Al2SiS (I-42d) | ML-r²SCAN | electronic part of the relative permittivity (εel): 8.6
Ca4Ba3Ge3O14 (P21/m) | ML-r²SCAN | electronic part of the relative permittivity (εel): 3.33
SrTiOF4 (Pca21) | ML-HSE | electronic part of the relative permittivity (εel): 2.64
cuprous sulfate (C2/c) | ML-HSE | electronic part of the relative permittivity (εel): 3.00
CoRa2O4 (Pnma) | ML-r²SCAN+U and PBEsol+U | electronic part of the relative permittivity (εel): 5.09
VRbF4 (P2/c) | ML-HSE | electronic part of the relative permittivity (εel): 2.25
KLaSiC4N8 (P21212) | ML-r²SCAN | electronic part of the relative permittivity (εel): 3.05
Ga2HgS2 (P-4) | ML-HSE | electronic part of the relative permittivity (εel): 7.60
Zn2Li3SbO6 (C2/m) | ML-HSE | electronic part of the relative permittivity (εel): 3.43
RuNi2Mg2Li3O8 (Cmm2) | ML-r²SCAN and HSE06 | electronic part of the relative permittivity (εel): 5.02
BeGeP2 (Pca21) | ML-r²SCAN | electronic part of the relative permittivity (εel): 9.7
NiTeS3 (Pnma) | ML-HSE06, on the structure from r²SCAN+U | electronic part of the relative permittivity (εel): 10.8
RbNa2Br3·2H2O (C2/c) | ML-HSE | electronic part of the relative permittivity (εel): 2.51
YAl3C3 (P-31m) | ML-r²SCAN | electronic part of the relative permittivity (εel): 10.2
CoS2O5 (Pbcn) | ML-r²SCAN+U and HSE06 | electronic part of the relative permittivity (εel): 3.11
Lu5YP2O16 (C2/c) | ML-r²SCAN | electronic part of the relative permittivity at the r²SCAN level: 3.54